Estimated by a model fitted to DFT

PtCoO2(0001) [R-3m]/FeSi2(201) [Cmce] by estimated r²SCAN+rVV10 (remark: this method failed a lab check: work of separation) => work of separation per unit area 5.49 J m⁻²
HfSe3(10-1) [P2_1/m]/AgI(110) [F-43m] by estimated r²SCAN+rVV10 => work of separation per unit area 0.21 J m⁻²
I4/mmm TiGa3(001) on R-3m PdCoO2(01-12) by estimated r²SCAN+rVV10 => work of separation per unit area 2.89 J m⁻²
RuS2(100) [Pa-3]/SrTiN2(001) [P4/nmm] by estimated r²SCAN+rVV10 => work of separation per unit area 0.92 J m⁻²
B13C2(0001) [R-3m]/SrMg(100) [Pm-3m] by estimated r²SCAN+rVV10 => work of separation per unit area 2.94 J m⁻²
Ti(0001) [P6_3/mmc]/Ba2ZrS4(001) [I4/mmm] by estimated r²SCAN+rVV10 (remark: this method failed a lab check: work of separation) => work of separation per unit area 1.76 J m⁻²
NaCl(100) [Fm-3m]/ZnFe2O4(100) [Fd-3m] by estimated r²SCAN+rVV10 => work of separation per unit area 0.57 J m⁻²
ZnV2O6(001) [C2/m]/Ag3AsS4(010) [Pmn2_1] by estimated r²SCAN+rVV10 => work of separation per unit area 0.4 J m⁻²
Li(100) [Im-3m]/ScNi2(100) [Fd-3m] by estimated r²SCAN+rVV10 => work of separation per unit area 2.21 J m⁻²
Fm-3m YSe(100) on P6/mmm ZrB2(0001) by estimated r²SCAN+rVV10 => work of separation per unit area 3.22 J m⁻²
Pm-3m RuAl(111) on I222 Ag2BaSnSe4(010) by estimated r²SCAN+rVV10 (remark: this method failed a lab check: work of separation) => work of separation per unit area 2.56 J m⁻²
Bi2Ir2O7(100) [Fd-3m]/VN(100) [Fm-3m] by estimated r²SCAN+rVV10 => work of separation per unit area 1.49 J m⁻²
I41md TaP(001) on I4/mmm ZrAl3(101) by estimated r²SCAN+rVV10 => work of separation per unit area 4.28 J m⁻²
BaSe(100) [Fm-3m]/Lu2O3(100) [Ia-3] by estimated r²SCAN+rVV10 => work of separation per unit area 1.09 J m⁻²
Au(111) [Fm-3m]/Hf2Ge(112) [I4/mcm] by estimated r²SCAN+rVV10 => work of separation per unit area 3.62 J m⁻²
NbAs(103) [I4_1md]/Nb3Ge(100) [Pm-3n] by estimated r²SCAN+rVV10 => work of separation per unit area 2.89 J m⁻²